Task: estimate the ML-r2SCAN+rVV10 result for cubic SrS(100) on a tetragonal Cu2WS4(001) substrate (remark: this method failed a lab check).
Answer: separation work 0.33 J/m^2